Estimated by a model fitted to DFT

| Formula | Theory | Remark | Work of separation [J/m²] |
|---|---|---|---|
| Pm3̄m TmTl(100) grown on I4̄2d ZnSnAs₂(100) | ML-estimated r²SCAN+rVV10 | this method failed a lab check: work of separation | 2.6 |
| I4/mcm Pt₃Ge(211) grown on Pbcm PbO(100) | ML-estimated r²SCAN+rVV10 | this method failed a lab check: work of separation | 0.8 |
| I4/mcm Cr5B3(101) on Pna21 CdP2(110) | ML-estimated r²SCAN+rVV10 | this method failed a lab check: work of separation | 3.1 |
| Pm3̄m LiTl(111) grown on R3̄m PdCoO₂(0001) | ML-estimated r²SCAN+rVV10 | - | 3.2 |
| P-62m Pt2Ge(10-10) on Pnma SrY2O4(001) | ML-estimated r²SCAN+rVV10 | this method failed a lab check: work of separation | 1.3 |
| Fm3̄m Cu(111) grown on Pa3̄ PdSb₂(111) | ML-estimated r²SCAN+rVV10 | - | 2.3 |
| Al₂SiO₅(001)/K(110) interface | ML-estimated r²SCAN+rVV10 | this method failed a lab check: a work of adhesion's change between two substrates | 0.7 |
| P42/mnm MoO2(101) on Fdd2 Au2O3(010) | ML-estimated r²SCAN+rVV10 | this method failed a lab check: work of separation | 2.5 |